Calculated results with some random noise added

Within approximate HSE06, carbon replacing arsenic neighboring silicon replacing arsenic in c-boron arsenide is found to have an association energy (> 0 is attractive) for C$_\text{As}^{-1}$ + Si$_\text{As}^{-1}$ ⇌ (C$_\text{As}$–Si$_\text{As}$)$^{-2}$ of -0.44 eV.
Fluorine replacing oxygen neighboring a scandium-site vacancy in cubic scandium oxide was studied in approximate HSE06 (remark: the host may rearrange around F_O–v_Sc(+2); the host may rearrange around v_Sc(+2); a lower state of v_Sc(+2) may be missing), where its association energy (> 0 is attractive) for Fermi level at the host's own trapped hole's level equals 0.13 eV.
Ge migration by the interstitial mechanism in YF3 [Pnma] (orthorhombic, charge 0) was studied in approximate r²SCAN, where its migration barrier along [0 1 0] equals 0.28 eV.
Potassium replacing tin neighboring potassium replacing tin in romarchite (tin monoxide) was studied in approximate HSE06, where its association energy (> 0 is attractive) for neutral pair from neutral constituents equals -0.42 eV.
Within approximate HSE06, phosphorus replacing silicon neighboring a germanium-site vacancy in zinc-blende SiGe (alloy in an ordered configuration) (remark: P_Si–v_Ge(+1) can rearrange into a lower defect; P_Si–v_Ge(0) can rearrange into a lower defect; at or just beyond a band edge in HSE06) is found to have a trap level E$_{t}$ − E$_{v}$ (+1/0) of -0.32 eV.
A hafnium-site vacancy neighboring a lithium interstitial defect in m-hafnium oxide was studied in approximate HSE06 (remark: the atom fills the vacancy), where its trap level E$_{t}$ − E$_{v}$ (−1/−3) equals 1.63 eV.
An aluminum substitutional neighboring the carbon self-interstitial in carbon [Fd$\bar{3}$m] was studied in approximate HSE06 (remark: the host may rearrange around Al_C–C_i(-3)), where its association energy (> 0 is attractive) for Fermi energy at the conduction band edge equals 2.4 eV.
Interstitial H next to interstitial H in 3C-SiC [F-43m] was studied in approximate HSE06, where its association energy (> 0 is attractive) for neutral pair from neutral constituents equals 2.49 eV.